Source of all values: a machine-learned model estimating the named method's output, not calculations or measurements. Some random noise has been added.

In the surrogate HSE06 description of vanadium at an interstitial site attached to a vacancy whose nearest neighbours include two Ge in silicon, the trap binding energy (last interstitial only, all species neutral, positive if trapped) is 3.32 eV.
Method: surrogate HSE06; property: trap binding energy (last interstitial only, all species neutral, positive if trapped); structure: a complex of one vacancy and two Zn on adjoining lattice sites in silicon after capturing the Cu interstitial; value: 2.64 eV.
For reference, the surrogate HSE06 interstitial trapping energy for silicon containing a single Ta interstitial attached to the vacancy-dopant cluster Se3V (remark: all defects neutral) is 1.5 eV.
Applied to a single SiInV defect in Ge (remark: all defects neutral), surrogate HSE06 gives the total cluster binding energy as about 1.32 eV.
Surrogate HSE06 predicts the binding energy (cost of moving the two defects far apart, all species neutral) for the nearest-neighbour pair of Be on a host lattice site and Pd at a site normally held by Si in Si to be 1.17 eV.
The defect-pair binding energy that surrogate HSE06 assigns to a complex of the O interstitial and the La-on-Si substitution at nearest-neighbour separation in Si (remark: all defects neutral) is 1.14 eV.
[surrogate HSE06] The defect-pair binding energy (all species neutral, positive for attraction) for the first-neighbour pair formed by one Sc atom in place of a host Ge atom and a vacant Si site in SiGe, ordered as zinc blende (the real alloy is random) is 2.92 eV.
Entry for a complex of one Li atom in an interstitial position and one Ni atom in place of a host Ge atom at nearest-neighbour separation in germanium (remark: all defects neutral): surrogate HSE06 pairwise binding energy = 1.5 eV.
Property: total binding energy; system: a complex of one vacancy and one In and one C on adjoining lattice sites in silicon (remark: all defects neutral); surrogate HSE06 value: 2.29 eV.
With exchange and correlation described by surrogate HSE06, the trapping energy (energy released when the neutral cluster binds one more neutral interstitial) for a cluster of three Ga substituted next to a vacancy in Ge (Fd-3m) after capturing the O_i defect is 3.06 eV.
Property: association energy (energy released on pairing, with all species neutral); system: a single Y atom replacing Si paired with Co occupying one Si site at nearest-neighbour distance in SiGe; surrogate HSE06 value: about 1.15 eV.
For Cu substituting for Ge and an empty Ge lattice site in adjacent positions in the SiGe, ordered as zinc blende (the real alloy is random) lattice, surrogate HSE06 gives the binding energy (separated minus paired, all defects neutral) as 1.3 eV.
In the surrogate HSE06 description of Ge (Fd-3m) containing the Cl interstitial attached to the dopant-decorated vacancy Te2V, the sequential binding energy (energy with which the preformed neutral cluster holds one further neutral interstitial) is 2.8 eV.
For the nearest-neighbour configuration of a substitutional Re atom and the F interstitial in Si, the surrogate HSE06 binding energy (drop in energy from two distant neutral defects to one neutral pair) is 0.90 eV.
The table lists the surrogate HSE06 defect-defect binding energy for Te substituting for Ge next to one Hf atom in place of a host Ge atom in Ge (remark: all defects neutral) as about 1.2 eV.
With surrogate HSE06, the pair dissociation energy (energy needed to split the neutral pair into isolated neutral defects) for a single Mn interstitial with Cd substituting for Si as its nearest neighbour in SiGe (F-43m) is 1.99 eV.
